# ML estimates for known or invented materials

We ran ML-r2SCAN+rVV10 on ScCoMgIn (space group P4/nmm, tetragonal) and found that its shear modulus is 44 GPa.